Surrogate-model predictions

formula, space group, case, method, remark, result
4H-SiC, P63mc, Mo on Si's site next to interstitial Cr, surrogate DFT-HSE06, shallow levels aren't counted, trap level Et − Ev (+3/+2) 0.07 eV
monoclinic HfO2, P21/c, interstitial Be next to interstitial H, ML-predicted DFT-HSE06, shallow levels aren't counted, trap level Et − Ev (+1/−1) 4.88 eV
alpha-alumina, No. 167, defect pair of a Be interstitial defect and a Li interstitial defect (Be_i–Li_i), surrogate DFT-HSE06, shallow levels aren't counted, trap level Et − Ev (+3/+1) 5.31 eV